Calculated results with some random noise added

zinc telluride (space group F-43m, no. 216), Pd_i migration, zinc-blende, q = 0 by approximate r2SCAN meta-GGA → Em (3D) 0.13 eV
zinc oxide (space group P6_3mc, no. 186), migration of the C_O–Vac_O pair, wurtzite, q = 0 by approximate r2SCAN meta-GGA → Em (3D) 2 eV
titanium (space group P6_3/mmc, no. 194), F_i migration, hcp by approximate r2SCAN meta-GGA → Em (3D) 2.14 eV
gallium oxide (space group C2/m, no. 12), Mo_i migration, β-phase, q = +2, unpaired electrons: 2 by approximate HSE06 hybrid DFT (remark: In r2SCAN a form with the displaced host atom further from the guest, or the host further rearranged, lies up to 0.3 eV below the lowest compact form) → E_mig along [0 1 0] 1.43 eV
titanium disilicide (space group Fddd, no. 70), migration of the In_Ti–Vac_Ti pair, C54 by approximate r2SCAN meta-GGA → E_mig along [1 0 1] 4.11 eV
zirconium nitride (space group Fm-3m, no. 225), B_i migration, rock-salt by approximate r2SCAN meta-GGA → Em (3D) 3.04 eV
ordered Hf0.5Zr0.5O2 (space group Pc, no. 7), Ag_i migration, ordered ferroelectric, q = +1 by approximate HSE06 hybrid DFT → E_mig along [1 0 0] 0.68 eV
CaF2 (space group Fm-3m), S migration by the interstitial mechanism, fluorite-type, charge +2 by approximate r2SCAN meta-GGA → Em (3D) 0.63 eV
tantalum nitride (space group P-6m2, no. 187), migration of the Mn_Ta–Vac_Ta pair, WC-type by approximate r2SCAN meta-GGA → E_mig within the (0 0 1) plane 2.94 eV
Ge (space group Fd-3m), C migration by the vacancy mechanism, diamond-cubic, on Ge's site, paired with a vacancy of Ge, charge -2 by approximate HSE06 hybrid DFT → Em (3D) 2.45 eV
SiC (space group P63mc), B migration by the interstitial mechanism, 4H, charge +3 by approximate r2SCAN meta-GGA → E_mig within the (0 0 1) plane 1.35 eV
cobalt (space group P6_3/mmc, no. 194), vacancy-mediated vanadium diffusion on the Co sublattice, hcp by approximate r2SCAN meta-GGA → Em (3D) 0.81 eV
silicon (space group Fd-3m, no. 227), Zr_i migration, diamond-cubic, q = +1, unpaired electrons: 3 by approximate r2SCAN meta-GGA (remark: If the spin changes on the way, to 1 unpaired electrons, the barrier in r2SCAN could be as low as 2.15 eV; If the spin changes on the way, to 1 unpaired electrons, the barrier in HSE06 could be as low as 2.20 eV) → Em (3D) 2.46 eV
SnO2 (space group P42/mnm), P migration by the interstitial mechanism, rutile, charge +5 by approximate r2SCAN meta-GGA (remark: r2SCAN's barrier changed by +0.60 eV from the smaller supercell to the larger, so it may not be converged in the cell's size) → E_mig along [0 0 1] 1.06 eV
scandium oxide (space group Ia-3, no. 206), Ru_i migration, bixbyite, q = +2 by approximate r2SCAN meta-GGA (remark: At the highest saddle the closed shell isn't the lowest electronic state; If the spin changes on the way, to 2 unpaired electrons, the barrier in r2SCAN could be as low as 3.01 eV; If the spin changes on the way, to 2 unpaired electrons, the barrier in HSE06 could be as low as 3.08 eV) → Em (3D) 3.63 eV
tin monoxide (space group P4/nmm, no. 129), migration of the Cl_O–Vac_O pair, tetragonal, q = +1 by approximate r2SCAN meta-GGA → E_mig within the (0 0 1) plane 0.99 eV